Approximate values from a learned model for known or invented materials.

Formula & Symmetry & Theory & Predicted least direct gap with spin-orbit coupling [eV] \\
\hline
AgCu$_{3}$I$_{4}$ & I$\bar{4}$2m & ML-HSE06 & 2.41 \\
aluminum tantalate & Pnc2 & ML-HSE06 & 5.35 \\
Ag$_{3}$SbCd$_{2}$O$_{6}$ & P4/mbm & ML-HSE06 & 1.21 \\
Cs$_{2}$KNa$_{2}$ReO$_{6}$ & C2/m & ML-r2SCAN & 2.71 \\
Rb$_{2}$NaLiZn$_{2}$P$_{4}$O$_{14}$ & Cc & ML-r2SCAN & 5.01 \\
Rb2B2(SeO3)3Br2 & Cm & ML-r2SCAN & 3.89 \\
BaMgS$_{2}$ & Pmmn & ML-r²SCAN+rVV10 & 2.48 \\
Li2TeO4 & C2/m & ML-HSE06 & 4.25 \\
Cs$_{4}$Cd$_{3}$F$_{10}$ & I4/mmm & ML-r2SCAN & 5.00 \\
LiFeLa$_{4}$O$_{8}$ & F$\bar{4}$3m & ML-GW (G0W0 from r²SCAN) & 4.25 \\
LaTaPt$_{2}$Ge$_{2}$ & Pmn2$_{1}$ & ML-r2SCAN & 0.68 \\
Y6PbWSe14O6 & C2/m & ML-r2SCAN & 0.84 \\